Estimated by a model fitted to DFT

With surrogate HSE06 hybrid DFT, we obtain for the Lu–O complex (Lu(Hf)–O(i)) in monoclinic HfO2 [P2_1/c, #14] a binding energy (positive if they attract) (between neutral defects) of 1.04 eV.